ML-r2SCAN+U+rVV10 shifted to the HSE06 gap predicts that CuF6Ge2 (C2/c) has an Abbe no. of 30.8.

ML-r2SCAN shifted to the HSE06 gap predicts that BeO6V2 (Amm2) has an Abbe no. of 18.8.

ML-r2SCAN shifted to the HSE06 gap gives Al7Be4GaSe16 (Pm) an Abbe no. of 16.2.

ML-r2SCAN+rVV10 shifted to the HSE06 gap gives C12H8CoN10 (C2/m) an Abbe no. of 29.3.

ML-r2SCAN+rVV10 shifted to the HSE06 gap gives ClInO3Se (Pbca) an Abbe no. of 34.3.

ML-r2SCAN+rVV10 shifted to the HSE06 gap gives C12H12BBrCdN8 (P4/n) an Abbe no. of 36.8.

ML-r2SCAN+rVV10 shifted to the HSE06 gap predicts that AsBr5Ca4 (Imm2) has an Abbe no. of 11.2.

ML-r2SCAN shifted to the HSE06 gap predicts that Ba2F7Y (C2/c) has an Abbe no. of 94.

ML-r2SCAN+rVV10 shifted to the HSE06 gap predicts that KCsHgF4 (P21/m) has an Abbe no. of 47.5.

ML-r2SCAN+rVV10 shifted to the HSE06 gap predicts that BrCs3H2 (P-3m1) has an Abbe no. of 21.2.

ML-r2SCAN shifted to the HSE06 gap predicts that C19H20O4 (P1) has an Abbe no. of 25.7.

ML-r2SCAN shifted to the HSE06 gap + SOC predicts that AlScF6 (R-3) has an Abbe no. of 97.

ML-r2SCAN+U shifted to the HSE06 gap gives Yb3AlFe2O9 (Pnma) an Abbe no. of 24.9.

ML-r2SCAN+rVV10 shifted to the HSE06 gap predicts that P8H12N12 (Imm2) has an Abbe no. of 38.5.

ML-r2SCAN+U shifted to the HSE06 gap predicts that B12BaO19 (P63/mmc) has an Abbe no. of 83.

ML-r2SCAN shifted to the HSE06 gap gives CsH3O6Se2 (P21/c) an Abbe no. of 42.6.

ML-r2SCAN+rVV10 shifted to the HSE06 gap gives C14H24Si2 (C2/m) an Abbe no. of 36.0.

ML-r2SCAN+rVV10 shifted to the HSE06 gap predicts that C22H42Si2 (P-1) has an Abbe no. of 34.9.

ML-r2SCAN shifted to the HSE06 gap predicts that Pb2CuF8 (P-1) has an Abbe no. of 10.1.

ML-r2SCAN shifted to the HSE06 gap predicts that Be2F7K2Na (P-421m) has an Abbe no. of 126.

ML-r2SCAN+U shifted to the HSE06 gap predicts that Ga4MnO6Sn (C2) has an Abbe no. of 11.5.

ML-r2SCAN shifted to the HSE06 gap gives PbSi17O36 (I-4) an Abbe no. of 48.3.

ML-r2SCAN shifted to the HSE06 gap predicts that gallium orthotantalate (Pnc2) has an Abbe no. of 36.4.

ML-r2SCAN+rVV10 shifted to the HSE06 gap predicts that C12H8O4N2 (P-1) has an Abbe no. of 14.3.